Sc2Ni3Si (No. 166) by ML-r²SCAN → plasma frequency 4.46 eV
Ti7NbN8 (No. 225) by ML-r²SCAN → shear elastic modulus 195 GPa
junction between In0.625Ga0.375As0.375P0.625 and In0.125Al0.8125Ga0.0625As0.625Sb0.375, (110) orientation, at the in-plane lattice constant of InP by ML-HSE06+SOC (remark: this method failed a lab check) → electron barrier from the first layer into the second layer 0.77 eV
trigonal Se(10-10)/orthorhombic GeSe(100) heterostructure by ML-r2SCAN+rVV10 with HSE06 band edges → hole barrier from the film into the substrate -0.43 eV
Li3PuSe3 (No. 59), Se antisite on the Li site (Se_Li) by ML-r2SCAN+rVV10 with HSE06 band edges (remark: further charges may be stable) → (+/0) charge transition level above the VBM 0.78 eV
BaHgTiTe4 (No. 125) by ML-r2SCAN+rVV10 → effective mass of a hole (m*_h) 0.70 m₀
a-ZrO2–largely disordered La3Ni interface, with 7 O/nm² at the interface by ML-r²SCAN (remark: a learned potential made the glass) → work of separation W_sep without relaxation 4.14 J/m²
junction between KNbO3 and Y0.5Bi0.5ScO3, (001) orientation, at the in-plane lattice constant of Y0.5Bi0.5ScO3 by an ML model of a dielectric-dependent hybrid+SOC (remark: this method failed a lab check) → electron barrier from the first layer into the second layer 2.05 eV